Surrogate-model predictions

rock-salt magnesia, N(i)-Sc(Mg) / ML-estimated hybrid DFT (HSE06) / binding energy (positive if they attract) (Fermi level at the valence band's top): -1.22 eV
zinc-blende GaP [F-43m], Cl on P's site next to Ti on Ga's site / ML-predicted hybrid DFT (HSE06) / binding energy (positive if they attract) (Cl_P(0) + Ti_Ga(0) → Cl_P–Ti_Ga(0)): 0.87 eV
hafnium zirconate [Pc], Si(Hf)-Li(Zr), an ordered alloy / estimated hybrid DFT (HSE06) / binding energy (positive if they attract) (between neutral defects): 1.2 eV
m-hafnium dioxide, Sn(Hf)-N(O) / surrogate hybrid DFT (HSE06) / binding energy (positive if they attract) (Fermi level at the conduction band's bottom): -0.6 eV
2H-tungsten(IV) selenide [P63/mmc], P(Se)-Hf(W) / ML-predicted hybrid DFT (HSE06) / binding energy (positive if they attract) (Hf_W(-1) + P_Se(-1) → Hf_W–P_Se(-2)): -0.4 eV
beta-Ga2O3 [C2/m], Hf on Ga's site next to I on O's site / ML-hybrid DFT (HSE06) / binding energy (positive if they attract) (Hf_Ga(+1) + I_O(+2) → Hf_Ga–I_O(+3)): -0.93 eV
rutile titania, Sr(Ti)-Hf(Ti) / ML-estimated hybrid DFT (HSE06) / binding energy (positive if they attract) (between neutral defects): -0.01 eV
bixbyite In2O3 [Ia-3], vacancy of In next to a vacancy of In / estimated hybrid DFT (HSE06) / binding energy (positive if they attract) (v_In(-1) + v_In(0) → v_In–v_In(-1)): 1.48 eV
wurtzite zinc(II) oxide, Mn(i)-Hf(Zn) / estimated hybrid DFT (HSE06) / binding energy (positive if they attract) (between neutral defects): 0.45 eV
rhombohedral lanthanum aluminum oxide, Hf(Al)-Ba(Al) / estimated hybrid DFT (HSE06) / binding energy (positive if they attract) (between neutral defects): 4.34 eV
zinc-blende indium(III) phosphide, Cl(i)-As(P) / ML-hybrid DFT (HSE06) / binding energy (positive if they attract) (As_P(0) + Cl_i(+1) → As_P–Cl_i(+1)): 0.18 eV
InGaZnO4 [P2/m], Ta on Ga's site next to interstitial Na, an ordered alloy / surrogate hybrid DFT (HSE06) / binding energy (positive if they attract) (Ta_Ga(+2) + Na_i(+1) → Ta_Ga–Na_i(+3)): -0.56 eV